Properties predicted by machine learning (not calculations):

Compound; Symmetry; Case; Functional; Remark; Result
SiO0.44N1.04/Si; -; -; ML-r²SCAN with hybrid band edges; "a learned potential made the glass; this method failed a lab check"; electron barrier from the semiconductor into the insulator 2.10 eV
Ga0.9Nb0.1O1.6/GaSb; -; -; ML-r²SCAN with hybrid band edges; "a learned potential made the glass; this method failed a lab check"; electron barrier from the semiconductor into the insulator 0.40 eV
(115)-oriented HfN10Ta5 surface; #38; -; ML-DFT-r2SCAN; -; surface formation energy 1.15 J m-2
OsPtBeSb; P21; -; ML-DFT-HSE06; -; predicted electronic band gap 0.00 eV
TiTaVIr; F-43m; (100) surface; ML-DFT-r2SCAN; -; *CO adsorption energy ΔE from r2SCAN -3.24 eV
HfInLiPd; #216; -; ML-DFT-r2SCAN; -; total (electronic + ionic) dielectric constant 27.2
Na3K3O2S4; P-62m; -; ML-r²SCAN+rVV10; -; modulus of rigidity 14.6 GPa
AuGaPtSi2; #164; -; ML-DFT-r2SCAN; -; plasma frequency ωp 5.79 eV
Au(Ti) alloy at 400 K; -; -; ML-DFT-r2SCAN; -; Gibbs free energy of grain boundary segregation -0.15 eV
1L phosphorene/Ru (10-10); -; -; ML-r²SCAN+rVV10; -; unrelaxed work of separation W_sep 5.21 J m-2
NiPd2Pt6S9; I41; -; ML-DFT-r2SCAN; -; predicted electronic band gap 0.17 eV
(011)-oriented Th5Ti3 surface; #72; -; ML-DFT-r2SCAN; -; surface formation energy 1.29 J m-2